Read every value below as a machine-learned estimate of what the stated method would give, not as a calculation or measurement. Some random noise has been added.

In the case of a substitutional Be atom at the plane of contact between V3Ge (relaxed from COD 1538974) and SiGe(110) (remark: an idealized interface), the dopant segregation energy from estimated r2SCAN is about -1.36 eV.
The estimated r2SCAN number for the segregation energy (final minus initial energy as the dopant leaves the semiconductor interior for the best interface site) of an extra Cl atom between lattice sites at the boundary between Ge(001) and a film of amorphous Sc0.9Si0.1O1.55 (remark: an idealized interface; a learned potential made the glass) is -3.1 eV.
In this work, the separation energy per unit area (after relaxation, impurity kept on the side that minimizes the energy) for the Pt(001)/IrO2(100) (rutile structure) junction incorporating 1.2e15 atoms/cm² of O (remark: not checked against measurements) at the estimated r2SCAN level is 1.7 J/m².
With exchange and correlation described by estimated r2SCAN+rVV10, the relaxed work of separation (impurity left on the energetically preferred surface) for Mo(110) deposited over 8.8 atoms of C per square nanometre on Sc2O3(110) (bixbyite structure) (remark: this method failed a lab check: a work of adhesion's change between two substrates) is about 0.91 J/m².
For reference, the estimated HSE06 pair stabilization energy (energy saved by combining two neutral defects into a neutral complex) for a complex of the Si monovacancy and Br at a site normally held by Si at nearest-neighbour separation in SiGe, ordered as zinc blende (the real alloy is random) is 2.6 eV.
With the estimated r2SCAN functional, the solute segregation energy (energy with the dopant at its preferred interface site less that with it in the semiconductor) for a substitutional Mg atom at the interface of V3Si (A15) on Si(110) (remark: an idealized interface) works out to -2.8 eV.
The interface segregation energy (referenced to the dopant inside the semiconductor, negative if the best interface site attracts it) that estimated r2SCAN assigns to vanadium at an interstitial site in the interfacial region of amorphous Sc0.9Al0.1O1.5/Si(001) (remark: an idealized interface; a learned potential made the glass) is about -1.5 eV.
Applied to a defect pair in BN (P63/mmc) with the Ni-on-B substitution next to one Zr atom in place of a host B atom, estimated HSE06 gives the binding energy (cost of moving the two defects far apart, all species neutral) as 1.6 eV.
Checked the estimated HSE06 pair binding energy (neutral charge states, negative if unbound) for Ge (Fd-3m) with substitutional Re on the Ge site sitting right next to a single S interstitial and got 1.4 eV.
Method: estimated r2SCAN+rVV10; property: work of separation (relaxed, with the impurity staying on whichever surface gives the lower energy); structure: Ta2C(01-12) (anti-CdI2 structure) covered first with 3/4 ML of Cl and then with Os(0001) (remark: this method has passed no lab check, and failed one on pairs that react); value: 0.8 J/m2.
The value we adopt for the estimated r2SCAN+rVV10 work of adhesion (energy per area to part the interface into relaxed surfaces, leaving the impurity where the energy is lower) of Pt(111) deposited over Cl at a dose of 6.1e14 cm^-2 on lithium niobate-type LiNbO3(11-20) (remark: this method failed a lab check: a work of adhesion's change between two substrates) is about 0.4 J/m².
For substitutional Bi on the O site directly beside one W atom in place of a host Ce atom in CeO2 (Fm-3m), the neutral-pair binding energy at the estimated HSE06 level of theory is 1.4 eV.
When the Ru_i defect at the Ge(001) face beneath a layer of Ir (remark: an idealized interface) is treated with estimated r2SCAN, the segregation energy (negative when the best interface site is more stable than a site inside the semiconductor) is -2.62 eV.
Method: estimated r2SCAN; property: bulk-to-interface segregation energy; structure: Ge at a site normally held by Si in the interfacial region of NbB2/Si(110) (remark: an idealized interface); value: -0.3 eV.
In the estimated HSE06 description of an extra Ag atom between lattice sites with a vacancy on the O sublattice as its nearest neighbour in Hf0.5Zr0.5O2 in hafnia's polar orthorhombic form, with Hf and Zr in alternate (001) planes (remark: all defects neutral), the binding energy is about 2.4 eV.
Turning to an added Ti atom on top of the layer next to a single Zn adatom in monolayer MoTe2, the estimated HSE06 pair stabilization energy (energy saved by combining two neutral defects into a neutral complex) amounts to 1.4 eV.
Estimated HSE06 puts the pair binding strength (energy by which the neutral pair lies below its separate neutral constituents) for the nearest-neighbour configuration of N occupying one O site and substitutional Cd on the Hf site in HfO2 (Pca21) at -0.11 eV.
